Surrogate-model predictions for possibly hypothetical materials

Crystal	Space group	Functional	Hole eff. mass [m_0]
MnTiO3F	Cc, monoclinic	ML-r²SCAN+U+rVV10	3.8
TlHgGeBrF4	P4/nmm	ML-r²SCAN	0.74
B10H14Cl6N4K	P-1, triclinic	ML-r²SCAN+rVV10	13.3
Cs2RbLa2RhS6	C2/c	ML-r²SCAN+rVV10	4.6